Estimates from a network trained on simulations:

According to ML-DFT (r2SCAN), Ac<sub>2</sub>FePN<sub>2</sub> [P2<sub>1</sub>] has a Young's modulus of 123 GPa. At the ML-DFT (r2SCAN) level, CaLa(O2)2F [P1] shows a Young's modulus of 92 GPa. At the ML-DFT (r2SCAN) level, SrGa<sub>2</sub>Se<sub>4</sub> [Imma] shows a Young's modulus of 53 GPa. At the ML-DFT (r2SCAN) level, Ba<sub>4</sub>SrAl<sub>6</sub> [P-6m2] shows a Young's modulus of 42.9 GPa.